Machine-learning estimates for materials that may not exist.

ML-DFT (r2SCAN) predicts that the PtRhO4 (5 1 1) surface in Cmmm has an electron work function of 6.39 eV.
ML-hybrid DFT (HSE06) gives VMo3Se5Te3 in R3m an estimated bandgap of 0.37 eV.
ML-DFT (r2SCAN) gives the CaSr2(PO4)2 (1 0 0) surface in P-1 a surface energy of 0.63 J m⁻².
ML-r2SCAN with HSE06's shift predicts that non-crystalline Hf0.65La0.22Al0.13O1.825 (remark: a learned potential made the glass; this method failed a lab check) has an estimated Tauc bandgap Eg of 5.57 eV.
ML-r2SCAN+rVV10 predicts that the (100) surface of MgTe in F-43m (from the bulk band edges) has a valence band maximum below the vacuum level of 6.96 eV.
ML-DFT (r2SCAN) predicts that a NbAl3/Si(111) stack, with Pd segregation has an interfacial energy per unit area (γ_int) of 0.87 J m⁻².
ML-r2SCAN+rVV10 predicts that La3HfCu5 in P63/mcm has an ωp of 2.95 eV.
ML-r2SCAN+rVV10 predicts that non-crystalline silicon zinc oxynitride (Zn/(Si+Zn) = 0.06, N/(N+O) = 0.65) (remark: a learned potential made the glass) has a density of 2.96 g/cc.
ML-hybrid DFT (HSE06) predicts that the Y2TeO6 (1 0 2) surface in I-42m (from the bulk band edges) has a valence band maximum below the vacuum level of 7.75 eV.
ML-r2SCAN+rVV10 predicts that the (100) surface of Rb3MnCl7 in P4/mbm has a valence band maximum below the vacuum level of 6.36 eV.
ML-DFT (r2SCAN) predicts that MgAuGa2 in P-3m1 has an ωp of 6.91 eV.
ML-DFT (r2SCAN) gives Cs2HgSiTe4 in Fddd a clamped-ion permittivity ε∞ computed with the r2SCAN functional of 5.47.
ML-DFT (r2SCAN) gives SrHfZr2As4 in P3121 a modulus of elasticity in shear of 58 GPa.
ML-DFT (r2SCAN) gives the Fe3TaRu4 (1 1 8) surface in P4/mmm a surface energy of 2.83 J m⁻².
ML-hybrid DFT (HSE06) predicts that the RbLiUTe2O10 (1 0 0) surface in C2/m (from the bulk band edges) has a valence band maximum below the vacuum level of 6.38 eV.
ML-DFT (r2SCAN) predicts that K3Na2VH6O6 in R3m has an estimated bandgap of 3.12 eV.
ML-r2SCAN+rVV10 with HSE06 band edges predicts that InGaN2(100) [wurtzite (11-20)] covered by NaMgAs(001) has a hole barrier from NaMgAs into InGaN2 of 0.21 eV.
ML-DFT (r2SCAN) gives LiAu3Ga3 in R-3 a ΔHf of -0.31 eV atom⁻¹.
ML-r2SCAN+rVV10 with HSE06 band edges gives CaS(100) covered by PrScO3(101) (remark: 4f levels left out) a hole barrier from PrScO3 into CaS of -1.53 eV.
ML-r2SCAN+rVV10 gives non-crystalline Ba0.38B0.34Al0.28O1.31 (remark: a learned potential made the glass) an energy of formation from the elements of -3.06 eV atom⁻¹.
ML-DFT (r2SCAN) predicts that the CaRuHf3 (1 1 0) surface in Pm-3m has an electron work function of 3.42 eV.
ML-r2SCAN+U predicts that BaLa3Ti4O12 in P1 has a modulus of elasticity in shear of 78 GPa.
ML-DFT (r2SCAN) gives Y14Ge10CSe in P31m an estimated bandgap of 0.00 eV.
ML-DFT (r2SCAN) predicts that the Nb3Mo (1 1 0) surface in P4/mmm has an electron work function of 4.54 eV.
ML-r2SCAN, quasi-harmonic to first order gives C2H8NO5P in P21/c an αV/3 at 300 K (r2SCAN) of 20.2 ppm/K.
ML-MS2 predicts that CaPdGa2Ge in Imm2 has a ΔHf of -0.59 eV atom⁻¹.
ML-r2SCAN+D3 gives non-crystalline Ga0.07Ge0.12Te0.39Se0.42 (remark: a learned potential made the glass) an estimated gap without tail states of 1.18 eV.
ML-HSE06 + spin-orbit coupling gives the ZnxCd1−xSe (x = 0.8125)–MgS1−xSex (x = 0.5) heterointerface grown on GaAs(001) (remark: this method failed a lab check) an electron barrier from Zn0.8125Cd0.1875Se into MgS0.5Se0.5 of 0.67 eV.
ML-DFT (r2SCAN) predicts that CaRhGe3 in I4mm has a modulus of elasticity in shear of 30.4 GPa.
ML-hybrid DFT (HSE06) predicts that the (102) surface of SrMgO2 in Pnma (from the bulk band edges) has a valence band maximum below the vacuum level of 5.00 eV.
ML-DFT (r2SCAN) gives Li11TiGaAs6 in Cm an electronic part of the relative permittivity (εel) of 8.5.
ML-DFT (r2SCAN) gives Li2SmAu3 in P4/mmm a modulus of elasticity in shear of 21.9 GPa.